Approximate values from a learned model (not calculations):

Calculations on tetragonal In₂MgRh₄Si₃ (P4̄m2) with ML-DFT (r2SCAN) yield a formation energy of -0.63 eV/atom.

With ML-r2SCAN with hybrid band edges, we obtain for a-B₀.₆Ga₀.₄O₁.₅ deposited on Ga₂AsSb (remark: a learned potential made the glass; this method failed a lab check) an electron barrier of 2.24 eV.